Machine-learned estimates follow: all values approximate what the named method would give, and none is a calculation or measurement. Some random noise has been added.

Going by estimated HSE06 hybrid DFT, the association energy (neutral defects, energy released on pairing) for the (Nᵢ–Nbᵢ) defect complex in CuAu-type In₀.₅Ga₀.₅As (an ordered alloy) should be 2.6 eV.
For the pair binding energy for neutral defects (> 0 is attractive) of B at the Ga position neighboring an interstitial Li atom in zinc blende AsGa, estimated HSE06 hybrid DFT yields -0.08 eV.
Applied to rhenium incorporated on the boron sublattice complexed with titanium incorporated on the boron sublattice (ReB–TiB) in h-BN, estimated HSE06 hybrid DFT gives the complex binding energy (positive = bound) for neutral pair from neutral constituents as 1.4 eV.
If estimated HSE06 hybrid DFT is used for a Na–Cl defect pair (Naᵢ–Cl_Te) in CdTe, the resulting pairing energy (neutral pair from neutral constituents, positive if bound) is 0.8 eV.
For the complex binding energy for neutral defects (positive means attraction) for magnesium substituting for boron next to ruthenium substituting for boron in c-BN, the estimated HSE06 hybrid DFT value is 0.7 eV.
In this work, the pair binding energy (neutral defects, isolated defects minus complex) for Cl on O's site next to interstitial W in theta-Al2O3 (C2/m) at the estimated HSE06 hybrid DFT level is -0.91 eV.
According to estimated HSE06 hybrid DFT, the binding energy (isolated defects minus complex) for neutral pair from neutral constituents for Sb_O-Znᵢ in cuprite Cu₂O equals about 1.7 eV.
Next is the V_S–Fe_Mo pair in 2H-MoS2, where estimated HSE06 hybrid DFT puts the binding energy Eb (neutral defects, positive = bound) at 1.8 eV.
The pair binding energy (energy released on pairing) for neutral pair from neutral constituents obtained with estimated HSE06 hybrid DFT for a vacancy of O next to interstitial Mn in HfO2 (Pca21) is about 1.37 eV.
Modelling the V_B–Y_B pair in h-boron nitride (P6₃/mmc, no. 194) with estimated HSE06 hybrid DFT, one finds that the Eb (positive if bound) for neutral defects is 3.6 eV.
For P_Hf-Fᵢ in monoclinic hafnium(IV) oxide, the E_bind (neutral pair from neutral constituents, positive = bound) expected from estimated HSE06 hybrid DFT is 4.1 eV.
